Estimated by a model fitted to DFT

monoclinic HfO2, Sr on the Hf sublattice immediately neighbouring an interstitial K atom
functional: ML-predicted HSE06
binding energy for all-neutral constituents: 4.76 eV

diamond, Au occupying one C site paired with a single Mg atom replacing C at nearest-neighbour distance
functional: ML-HSE06
binding energy (positive if they attract) (Au_C(0) + Mg_C(+1) → Au_C–Mg_C(+1)): 6.33 eV

2H-AlN, substitutional Mg on the Al site as a nearest neighbour of one Cl atom in place of a host N atom
functional: ML-HSE06
remark: shallow levels aren't counted
0/-1 charge-state transition energy above the VBM: 5.3 eV

wurtzite ZnO, N on O's site next to Ta on Zn's site
functional: ML-HSE06
complex binding energy with E_F at the conduction band's bottom: 1.29 eV

wurtzite GaN in P63mc, O on N's site next to Ta on Ga's site
functional: surrogate HSE06
energy gain upon O_N(+1) + Ta_Ga(+1) → O_N–Ta_Ga(+2): -0.51 eV

zinc-blende BAs, Y_B substitutional defect and substitutional K on the B site on neighbouring sites
functional: ML-predicted HSE06
binding energy (positive if they attract) (K_B(0) + Y_B(0) + h⁺ → K_B–Y_B(+1)): 0.72 eV

alpha-quartz SiO2 in P3221, substitutional Zn on the Si site adjacent to Ag at a site normally held by Si
functional: surrogate HSE06
remark: shallow levels aren't counted
-2/-3 charge-state transition energy above the VBM: 4.02 eV

tetragonal ZrO2, interstitially diffusing S carrying total charge +2
functional: ML-estimated r2SCAN
energy barrier for diffusion (excluding formation): 1.36 eV

zinc-blende SiC, In at a site normally held by Si next to S occupying one C site
functional: estimated HSE06
binding energy (positive if they attract) (Fermi level at the conduction band's bottom): 1.18 eV

β-Si3N4, complex of the nitrogen vacancy and a silicon vacancy
functional: estimated HSE06
remark: shallow levels aren't counted
depth of the -2/-3 level below the CBM: 3.04 eV

sapphire (Al2O3), F on O's site next to Nb on Al's site
functional: ML-HSE06
complex binding energy, F_O(+1) + Nb_Al(-1) → F_O–Nb_Al(0): 0.91 eV

CdTe in F-43m, N interstitial in the -1 charge state, zinc-blende
functional: surrogate HSE06
long-range migration barrier: 1.05 eV